Cu1 Ge2 Se5 (Pnma, #62)
functional: ML-HSE06
estimated energy band gap: 0.21 eV